Estimates for ideal, clean interfaces

ML-r²SCAN+rVV10 predicts that α-AlAsO4 (01-12) grown on B1 KI (110) has a work of separation of 0.39 J m⁻². ML-r²SCAN+rVV10 gives I-4 Ni3P(101) on I41/amd Sn(100) a work of separation of 2.27 J m⁻². ML-r²SCAN+rVV10 gives orthorhombic Ru4Si3 (001) grown on orthorhombic Ru2Si (100) a work of separation of 4.98 J m⁻². ML-r²SCAN+rVV10 predicts that stannite Cu2CdSnTe4 (101) grown on rhombohedral RbTmO2 (10-14) has a work of separation of 0.55 J m⁻². ML-r²SCAN+rVV10 gives face-centered cubic Ag (111) grown on orthorhombic HfSi2 (001) a work of separation of 2.05 J m⁻². ML-r²SCAN+rVV10 predicts that tetragonal TiSb2 (101) grown on spinel Ag2MoO4 (110) (remark: this method failed a lab check: work of separation) has a work of separation of 1.56 J m⁻². ML-r²SCAN+rVV10 predicts that tetragonal HfH2 (112) grown on bcc Cr (110) has a work of separation of 2.84 J m⁻². ML-r²SCAN+rVV10 gives I4/mcm Pt3Ge(101) on P41212 Ti5Si4(001) a work of separation of 4.43 J m⁻². ML-r²SCAN+rVV10 gives Fm-3m Ir(110) on Pnnm OsSb2(101) (remark: this method failed a lab check: work of separation) a work of separation of 3.41 J m⁻². ML-r²SCAN+rVV10 gives Pm-3m ScRh3(100) on Pm-3m ThTe(111) a work of separation of 4.28 J m⁻². ML-r²SCAN+rVV10 predicts that post-perovskite CaPtO3 (010) grown on cubic CdSe (110) has a work of separation of 1.35 J m⁻². ML-r²SCAN+rVV10 predicts that Cmcm ScGe2(010) on Fm-3m Pb(110) has a work of separation of 1.26 J m⁻².